Values estimated by a neural network for materials that may not exist (not first-principles results):

TiTc [Pm-3m] by ML-DFT-r2SCAN → formation enthalpy -0.55 eV atom⁻¹
Au<sub>3</sub>Ni<sub>16</sub>MgSr<sub>4</sub> [Imm2] by ML-DFT-r2SCAN → formation enthalpy -0.07 eV atom⁻¹
Sc<sub>3</sub>Sb [P4<sub>2</sub>/n] by ML-DFT-r2SCAN → formation enthalpy -0.66 eV atom⁻¹
Mg<sub>4</sub>Sc<sub>5</sub> [I4/mmm] by ML-DFT-r2SCAN → formation enthalpy 0.00 eV atom⁻¹
Ge<sub>2</sub>ICl<sub>3</sub> [C2/m] by ML-r²SCAN+rVV10 → formation enthalpy -0.73 eV atom⁻¹
Al<sub>2</sub>MnTi<sub>8</sub> [P-6] by ML-DFT-r2SCAN → formation enthalpy -0.18 eV atom⁻¹
HfNbP<sub>3</sub>O<sub>12</sub> [R3c] by ML-DFT-r2SCAN → formation enthalpy -2.82 eV atom⁻¹
Al7ZnPt7N [P2/m] by ML-DFT-r2SCAN → formation enthalpy -0.98 eV atom⁻¹